HgRb2Te2 (Ibam, #72)
functional: ML-r²SCAN+rVV10
mh: 1.7 m0

Bi3Br8 bilayer
functional: ML-r²SCAN+rVV10
remark: this method failed a lab check
work of separation W_sep: 0.21 J/m2

Mg16GeS15(131) (Fmm2, #42)
functional: ML-DFT (r2SCAN)
surface energy γ: 0.6 J/m2

Zn3MgO4 (Pmn2_1, #31), titanium dopant on a magnesium site (TiMg), at the defect's most favorable μ limit
functional: ML-r²SCAN with HSE06 band edges
remark: further charges may be stable
formation energy with the Fermi level at midgap: -1.2 eV

amorphous Co78La22 oxynitride with 69% N
functional: ML-r²SCAN with HSE06's shift
remark: a learned potential made the glass; this method failed a lab check
predicted Tauc bandgap Eg: 2.7 eV

stack with a mixed oxide of cerium (75%) and cesium (25%) between amorphous SiO2 and amorphous HfO2
functional: ML-DFT (r2SCAN)
remark: a learned potential made the glass; this method failed a lab check; the HfO2 is largely crystalline
Vth change: -0.71 V

ZrGa2O5 (Pnma, #62)
functional: ML-hybrid DFT (HSE06)
predicted VBM–CBM gap: 4.6 eV

Sr2Si2PtRh (I-4m2, #119)
functional: ML-DFT (r2SCAN)
shear modulus: 37 GPa

SiO2 (Pca21), O vacancy
functional: ML-DD-RSH-CAM
remark: further charges may be stable
E(0/+) - E_VBM: 4.3 eV

Sn5S4O6 (P3_121, #152)
functional: ML-DFT (r2SCAN)
mh: 7 m0

Hf4Sc8Cs3O8N8 (Cm, #8)
functional: ML-r²SCAN+rVV10
shear modulus: 61 GPa

Na2CdSnSe3S (Cm), (010) surface
functional: ML-RPBE
hydrogen adsorption energy calculated with the RPBE functional: 0.7 eV

Nb6O(10-1) (C2/c, #15)
functional: ML-DFT (r2SCAN)
vacuum work function: 3.7 eV

Be4Ca7As4S5 (R-3m, #166), neutral sulfur vacancy (VS), μ_S at the S-rich limit
functional: ML-r²SCAN+rVV10
energy of formation: 5.6 eV

Cr8AlTmK2S16(001) (Cm, #8)
functional: ML-DFT (r2SCAN)
surface energy γ: 0.4 J/m2

Y2Si4N7 (P1, #1)
functional: ML-DFT (r2SCAN)
shear modulus: 91 GPa

Y8O3N5 (R-3m)
functional: ML-DFT (r2SCAN)
incompressibility: 170 GPa

Be2Zn2HgS5 (P2_1, #4)
functional: ML-r²SCAN+rVV10
incompressibility: 82 GPa

HfZr15O32 (I-42m, #121), neutral oxygen vacancy (VO), μ_O at the O-rich limit
functional: ML-DFT (r2SCAN)
energy of formation: 5.8 eV

MgZn7O8 (P3m1), (11-20) surface, from the bulk band edges
functional: ML-hybrid DFT (HSE06)
VBM depth below vacuum: 6.9 eV

PdNi7Ge8 (P-1, #2)
functional: ML-DFT (r2SCAN)
predicted VBM–CBM gap: 0.0 eV

Mn4Fe3Ni24Ag9 (P4/m)
functional: ML-DFT (r2SCAN)
predicted VBM–CBM gap: 0.0 eV

SnZn2Na4Ge (Amm2, #38)
functional: ML-DFT (r2SCAN)
ΔEf: -0.2 eV per atom

In3Pd2Ca3 (C2/m, #12)
functional: ML-DFT (r2SCAN)
ΔEf: -0.7 eV per atom

R-3c LaAlO3(01-12) on Pmmn Cu3Al(001)
functional: ML-r²SCAN+rVV10
remark: this method failed a lab check
W_sep: 1.6 J/m2

Au2ScSb(110) (P4/mmm, #123)
functional: ML-DFT (r2SCAN)
surface energy γ: 0.7 J/m2

CdS(0001)/TiAl2 interface
functional: ML-DFT (r2SCAN)
specific interfacial energy: 0.2 J/m2

GaInAg2S4 (I-4, #82), zinc dopant on a gallium site (ZnGa)
functional: ML-r²SCAN with HSE06 band edges
remark: further charges may be stable
E(-/0) - E_VBM: 0.2 eV

NdTc2Ge2 (I4/mmm), Tc and Ge on each other's sites, charge: 0
functional: ML-DFT (r2SCAN)
site-exchange energy for two neighboring atoms: 2.4 eV

IrHg2Cu8InSc4 (R-3m, #166)
functional: ML-DFT (r2SCAN)
ωp: 3.7 eV

YCu15Zn4 (P4/mmm)
functional: ML-DFT (r2SCAN)
ωp: 5.6 eV

Nb2CdN4(100) (Fd-3m, #227), from the bulk band edges
functional: ML-DFT (r2SCAN)
VBM depth below vacuum: 4.9 eV